# Machine-learning estimates (not first-principles results)

Calculations on Al3Mo2N6 in I4/mmm with ML-r2SCAN yield a plasma frequency ω_p of 3.72 eV. Calculations on tetragonal Mg2Ta4Al3C3 in P42/mmc with ML-r2SCAN yield a plasma frequency ω_p of 3.24 eV. Calculations on LaNb4S8 in P63/mmc with ML-r2SCAN yield a plasma frequency ω_p of 1.64 eV. With ML-r2SCAN, we obtain for orthorhombic Sr3Au4Ge4 in Immm a plasma frequency ω_p of 3.93 eV. With ML-r2SCAN, we obtain for Ti4CuAu in P4/mmm a plasma frequency ω_p of 3.32 eV. Calculations on cubic YRhRuPd in F-43m with ML-r2SCAN yield a plasma frequency ω_p of 4.53 eV. With ML-r2SCAN, we obtain for Sc3SeS2 in P-3m1 a plasma frequency ω_p of 5.08 eV. With ML-r2SCAN, we obtain for YNiAl4 in Cmcm a plasma frequency ω_p of 4.41 eV.